Machine-learning estimates, not calculations

Within ML-r2SCAN+rVV10, tetragonal TaRu (111) grown on rhombohedral InF3 (10-11) (remark: this method failed a lab check: work of separation) is found to have an ideal work of separation of 2.77 J/m².
Within ML-r2SCAN+rVV10, hexagonal Co (0001) grown on C49 ZrSi2 (021) is found to have an ideal work of separation of 3.49 J/m².
Within ML-r2SCAN+rVV10, P4/mbm Mo3B2(100) on Fm-3m Pt(110) is found to have an ideal work of separation of 5.55 J/m².
Within ML-r2SCAN+rVV10, anti-ThCr2Si2-type Gd2BiO2 (001) grown on cubic CaSe (100) (remark: this method failed a lab check: work of separation) is found to have an ideal work of separation of 0.76 J/m².
R-3c Ti2O3(0001) on P63/mmc Ti2InN(0001) was studied in ML-r2SCAN+rVV10, where its ideal work of separation equals 3.17 J/m².
I4/mmm Gd2BiO2(001) on I41/a BaWO4(112) was studied in ML-r2SCAN+rVV10 (remark: this method failed a lab check: work of separation), where its ideal work of separation equals 1.79 J/m².
cubic HfN (100) grown on cubic ZnSe2 (100) was studied in ML-r2SCAN+rVV10 (remark: this method failed a lab check: work of separation), where its ideal work of separation equals 2.27 J/m².
Within ML-r2SCAN+rVV10, R-3m PtCoO2(0001) on F-43m ZnS(110) (remark: this method failed a lab check: work of separation) is found to have an ideal work of separation of 2.64 J/m².
orthorhombic ScGe (010) grown on cubic Fe (100) was studied in ML-r2SCAN+rVV10, where its ideal work of separation equals 3.06 J/m².
monoclinic V2Se9 (110) grown on monoclinic Bi2In4S9 (001) was studied in ML-r2SCAN+rVV10, where its ideal work of separation equals 0.45 J/m².
Within ML-r2SCAN+rVV10, cubic YPt3 (100) grown on cubic LuRh2 (100) is found to have an ideal work of separation of 4.59 J/m².
cubic NiAl (110) grown on tetragonal LaOF (100) was studied in ML-r2SCAN+rVV10 (remark: this method failed a lab check: work of separation), where its ideal work of separation equals 1.41 J/m².
I4/m Hf5Te4(110) on Pnna BiTaO4(010) was studied in ML-r2SCAN+rVV10 (remark: this method failed a lab check: work of separation), where its ideal work of separation equals 0.66 J/m².
cubic LuPd (110) grown on cubic YH2 (110) was studied in ML-r2SCAN+rVV10, where its ideal work of separation equals 1.65 J/m².
Within ML-r2SCAN+rVV10, trigonal Ti2O (01-11) grown on cubic CdS (110) (remark: this method failed a lab check: work of separation) is found to have an ideal work of separation of 1.83 J/m².
ζ-Fe2N-type W2C (111) grown on tetragonal Ca2ZnN2 (110) was studied in ML-r2SCAN+rVV10 (remark: this method failed a lab check: work of separation), where its ideal work of separation equals 2.77 J/m².